Rough figures, taken from calculations and perturbed at random

approximate HSE06 predicts that a complex of substitutional germanium on the silicon sublattice and a potassium atom at an interstitial site in α-quartz SiO2 has a complex binding energy with E_F at mid-gap of -0.02 eV. approximate HSE06 gives the nearest-neighbour pair of a vacancy left by a missing O atom and Na at a site normally held by Zn in wurtzite ZnO (remark: a level of Na_Zn may be missing) a binding energy with pair and constituents neutral of 2.6 eV.